Calculated results with some random noise added

polar orthorhombic HfO2 [Pca21], Ti at a Hf site next to a vacant Hf site by approximate HSE06 (remark: Ti_Hf–v_Hf can rearrange into a lower defect; v_Hf can rearrange into a lower defect) => complex binding energy for total charge -2 0.76 eV